Rough figures, taken from calculations and perturbed at random

A pair made of Sn-site Al and Sn-site Sb (Al_Sn–Sb_Sn) in rutile SnO2 [No. 136] was studied in approximate HSE06, where its complex binding energy (Fermi energy at mid-gap, positive = bound) equals 0.32 eV.

A pair made of Ga-site Be and Ga-site Cu (Be_Ga–Cu_Ga) in zinc-blende GaAs was studied in approximate HSE06, where its complex binding energy (Be_Ga^- + Cu_Ga^0 -> (Be_Ga-Cu_Ga)^-, positive = bound) equals 0.02 eV.

C on O's site next to Y on Al's site in alpha-Al2O3 [R-3c] was studied in approximate HSE06 (remark: C_O–Y_Al(+4) may not be converged; the host may rearrange around C_O–Y_Al(+4); C_O(+4) may not be converged), where its complex binding energy (C_O^4+ + Y_Al^0 -> (C_O-Y_Al)^4+, positive = bound) equals 0.8 eV.

A pair made of Ga-site Mg and interstitial Ga (Mg_Ga–Ga_i) in monoclinic Ga2O3 was studied in approximate HSE06, where its complex binding energy (Fermi energy at mid-gap, positive = bound) equals 1.55 eV.

A pair made of Hf-site Nb and an O vacancy defect (Nb_Hf–Vac_O) in baddeleyite-type HfO2 was studied in approximate HSE06, where its complex binding energy (Nb_Hf^+ + Vac_O^2+ -> (Nb_Hf-Vac_O)^3+, positive = bound) equals 0.09 eV.

A pair made of Zr-site Ge and Zr-site Sc (Ge_Zr–Sc_Zr) in monoclinic ZrO2 was studied in approximate HSE06, where its complex binding energy (Fermi energy at the conduction band edge, positive = bound) equals -0.01 eV.

Within approximate HSE06, a pair made of Ga-site Mn and a F interstitial (Mn_Ga–F_i) in wurtzite GaN [No. 186] (remark: Mn_Ga–F_i can rearrange into a lower defect; F_i can rearrange into a lower defect) is found to have a complex binding energy (neutral defects, positive = bound) of 1.53 eV.

Within approximate HSE06, a pair made of C-site S and C-site S (S_C–S_C) in 4H-SiC (remark: S_C–S_C(+4) may not be converged) is found to have a complex binding energy (S_C^2+ + S_C^2+ -> (S_C-S_C)^4+, positive = bound) of -1.99 eV.